# Machine-learning estimates for materials that may not exist

Q: What does ML-DFT (r2SCAN) give for Zr3Ba on amorphous ZrO2 (remark: a learned potential made the glass)?
A: The unrelaxed work of separation is 2.83 J/m².

Q: What does ML-DFT (r2SCAN) give for the Hf₃Cu/ZrO₂ interface (remark: a learned potential made the glass)?
A: The unrelaxed work of separation is 4.21 J/m².

Task: estimate the ML-DFT (r2SCAN) result for the Ti₃In/HfO₂ interface (remark: a learned potential made the glass).
Answer: unrelaxed work of separation 2.86 J/m²

Task: estimate the ML-DFT (r2SCAN) result for the largely disordered HfRu/Al₂O₃ interface (remark: a learned potential made the glass).
Answer: unrelaxed work of separation 3.81 J/m²

Task: estimate the ML-DFT (r2SCAN) result for the Ru₃Cr/SiO₂ interface (remark: a learned potential made the glass).
Answer: unrelaxed work of separation 1.03 J/m²

Task: estimate the ML-DFT (r2SCAN) result for crystalline Zr3MoN4 on amorphous Al2O3 (remark: a learned potential made the glass).
Answer: unrelaxed work of separation 1.78 J/m²

Task: estimate the ML-DFT (r2SCAN) result for largely disordered BaSc on amorphous HfO2 (remark: a learned potential made the glass).
Answer: unrelaxed work of separation 3.21 J/m²

Task: estimate the ML-DFT (r2SCAN) result for the crystalline NbTa/HfO₂ interface, interfacial oxygen 4.5 nm⁻² (remark: a learned potential made the glass).
Answer: unrelaxed work of separation 3.00 J/m²

Q: What does ML-DFT (r2SCAN) give for the NiW/HfO₂ interface (remark: a learned potential made the glass)?
A: The unrelaxed work of separation is 2.43 J/m².

Task: estimate the ML-DFT (r2SCAN) result for the crystalline Mn₃Mo/Al₂O₃ interface, interfacial oxygen 7 nm⁻² (remark: a learned potential made the glass).
Answer: unrelaxed work of separation 1.60 J/m²

Q: What does ML-DFT (r2SCAN) give for Tl3Ir on amorphous SiO2 (remark: a learned potential made the glass)?
A: The unrelaxed work of separation is 0.13 J/m².

Q: What does ML-DFT (r2SCAN) give for OsTi on amorphous Al2O3 (remark: a learned potential made the glass)?
A: The unrelaxed work of separation is 3.05 J/m².

Q: What does ML-DFT (r2SCAN) give for largely disordered Y3Mo on amorphous HfO2 (remark: a learned potential made the glass)?
A: The unrelaxed work of separation is 4.11 J/m².

Task: estimate the ML-DFT (r2SCAN) result for the AgPt/Al₂O₃ interface (remark: a learned potential made the glass).
Answer: unrelaxed work of separation 0.81 J/m²

Q: What does ML-DFT (r2SCAN) give for largely disordered PbSc on amorphous Al2O3 (remark: a learned potential made the glass)?
A: The unrelaxed work of separation is 2.47 J/m².

Task: estimate the ML-DFT (r2SCAN) result for the largely disordered Al/ZrO₂ interface, interfacial oxygen 2 nm⁻² (remark: a learned potential made the glass).
Answer: unrelaxed work of separation 2.92 J/m²

Task: estimate the ML-DFT (r2SCAN) result for the crystalline Ti₃Ru/HfO₂ interface (remark: a learned potential made the glass).
Answer: unrelaxed work of separation 4.19 J/m²

Q: What does ML-DFT (r2SCAN) give for the Hf₃Be/Al₂O₃ interface (remark: a learned potential made the glass)?
A: The unrelaxed work of separation is 3.79 J/m².

Task: estimate the ML-DFT (r2SCAN) result for the crystalline NbW/Al₂O₃ interface (remark: a learned potential made the glass).
Answer: unrelaxed work of separation 2.86 J/m²

Q: What does ML-DFT (r2SCAN) give for ScAl on amorphous ZrO2 (remark: a learned potential made the glass)?
A: The unrelaxed work of separation is 3.71 J/m².

Task: estimate the ML-DFT (r2SCAN) result for largely disordered Al on amorphous ZrO2 (remark: a learned potential made the glass).
Answer: unrelaxed work of separation 2.26 J/m²

Task: estimate the ML-DFT (r2SCAN) result for the largely disordered TaRe/HfO₂ interface, interfacial oxygen 7 nm⁻² (remark: a learned potential made the glass).
Answer: unrelaxed work of separation 3.17 J/m²

Q: What does ML-DFT (r2SCAN) give for the crystalline AlZrN₂/Al₂O₃ interface, interfacial oxygen 2 nm⁻² (remark: a learned potential made the glass)?
A: The unrelaxed work of separation is 3.30 J/m².

Q: What does ML-DFT (r2SCAN) give for crystalline Ni3Hf on amorphous HfO2 with 4.5 O/nm² between them (remark: a learned potential made the glass)?
A: The unrelaxed work of separation is 3.90 J/m².